A fitted model's guesses (not first-principles results):

We ran ML-r²SCAN+rVV10 and HSE06 on Mg4BeTe7S in I-4 and found that its largest longitudinal piezoelectric stress constant is 0.21 C/m².

When ZnCdSi₂P₄ in I4̄ is calculated with ML-r2SCAN, the largest longitudinal piezoelectric stress constant is 0.06 C/m².

We ran ML-r2SCAN on Zn₃CaO₄ in Cm and found that its largest longitudinal piezoelectric stress constant is 1.49 C/m².

We ran ML-r2SCAN on GaCdSeN in Pca2₁ and found that its largest longitudinal piezoelectric stress constant is 0.44 C/m².

When Ga₃Li₃Si₂Ge₅ in F4̄3m is calculated with ML-r2SCAN, the largest longitudinal piezoelectric stress constant is 0.28 C/m².

When Zr2FePdBi2 in R3 is calculated with ML-r2SCAN, the largest longitudinal piezoelectric stress constant is 1.25 C/m².

We ran ML-r²SCAN+rVV10 and r²SCAN on AgCuAl2Se4 in C222 and found that its largest longitudinal piezoelectric stress constant is 0.06 C/m².

We ran ML-r2SCAN on VTiBiO₆ in P3m1 and found that its largest longitudinal piezoelectric stress constant is 2.20 C/m².

We ran ML-r²SCAN+rVV10 and r²SCAN on Mg₂HgTe₂Se in P1 and found that its largest longitudinal piezoelectric stress constant is 0.24 C/m².

When Sr4Gd6O12S in I-43m is calculated with ML-r2SCAN, the largest longitudinal piezoelectric stress constant is 0.29 C/m².

We ran ML-r2SCAN on K3O(AsO2) in I4cm and found that its largest longitudinal piezoelectric stress constant is 0.19 C/m².

We ran ML-r²SCAN+rVV10 and r²SCAN on SnGeSb₄Te₈ in C2 and found that its largest longitudinal piezoelectric stress constant is 1.07 C/m².